Learned estimates of DFT results for materials that may not exist

YCu2Te3 (C2/m) | ML-HSE06 | estimated bandgap: 0.00 eV
BiBrPt2O8 (C2/m) | ML-r²SCAN+rVV10, averaged at 300 K | ⟨m_h*⟩: 1.78 m₀
BaGa2Te4 (I422), (112) surface | ML-r²SCAN+rVV10 | γ_surf: 0.41 J/m²
GaAs0.375Sb0.625/In0.5Al0.5As0.375P0.625 heterojunction, coherently strained to (001)-oriented GaAs | ML-HSE06 + SOC (remark: this method failed a lab check) | barrier height for holes going from the first layer to the second layer: 1.27 eV
Mg2Pd6Te (P-62m) | ML-r²SCAN (remark: without LO-TO splitting) | highest optical phonon frequency at Γ: 248 1/cm
Nb3SbO6 (P6_322) | ML-r²SCAN+rVV10 | estimated bandgap: 0.00 eV
largely disordered Ni3Hf/HfSiO4 | ML-r²SCAN (remark: a learned potential made the glass) | unrelaxed work of adhesion: 2.62 J/m²
GaAs(001) contacted by Mo3S4 | ML-r²SCAN with HSE06 band edges (remark: this method failed a lab check) | n-type Schottky barrier height: 0.79 eV